* Ca3Pt8Ge (space group R3m, No. 160): ML-DFT (r2SCAN) ε″ (interband, 5 eV) 6.40
* Sr2BiMn2O7 (space group I4/mmm, No. 139): ML-r2SCAN+U volumetric mass density 6.81 g cm⁻³
* ZrTeSe2 (space group P2_1/m, No. 11), calculated at 300 K: ML-r2SCAN+rVV10 volumetric heat capacity at constant volume 1.49 MJ/(m³ K)
* YBiS3 (space group P2_1/m, No. 11), calculated at 300 K: ML-r2SCAN+rVV10 κ_lat (grain size 100 nm) 2.17 W/m·K
* C28H24N6SnO4S4 (space group P-1): ML-r2SCAN with spin–orbit coupling SOC-induced conduction-band spin splitting 0.0 meV
* Ag2CdSiSe2S2 (space group Pc): ML-r2SCAN+rVV10 and r2SCAN average LO phonon energy 25.2 meV
* Ta5Zr (space group Cmcm, No. 63): ML-DFT (r2SCAN) ωp,min 5.45 eV
* Si3Hg3Te2S (space group P3m1): ML-r2SCAN+rVV10 vibrational free energy F_vib at T = 1000 K -489 meV atom⁻¹
* Sr2Co2GeCu3 (space group Cm, No. 8): ML-DFT (r2SCAN) Fermi-surface rms average of vF 4.23 ×10⁵ m/s
* SnC2O3F2 (space group P31m): ML-r2SCAN+rVV10 estimated smallest same-k valence-to-conduction gap with SOC 4.25 eV
* Zr2Cr3W (space group R-3m): ML-DFT (r2SCAN) ε″ (interband, 0.5 eV) 55
* AcCa3P3 (space group R-3): ML-r2SCAN with spin–orbit coupling linear spin-splitting coefficient for holes 0.0000 eV Å